Estimated by a model fitted to DFT

When interstitial Cu next to interstitial Cu in alpha-Al2O3 (R-3c) is calculated with ML-estimated HSE06 (remark: shallow levels aren't counted), the E_CBM - E(+2/0) is 1.73 eV.